ML estimates for materials that may not exist.

We ran ML-r²SCAN on a-Al-Sr-O (cation ratio Al:Sr = 58:42) (remark: a learned potential made the glass) and found that its static dielectric constant ε$_0$ is 10.3.

We ran ML-r2SCAN+rVV10 on GaCd$_2$LiSe$_2$S$_2$ (space group Cm) and found that its conduction-band effective mass is 0.195 m₀.

When the (001) surface of Ba2IrO5 (space group Pnma) (from the bulk band edges) is calculated with ML-HSE06, the valence band maximum below the vacuum level is 4.38 eV.

We ran ML-r²SCAN on monoclinic La2NdCuAl2O9 (space group C2/c, No. 15) and found that its G is 104 GPa.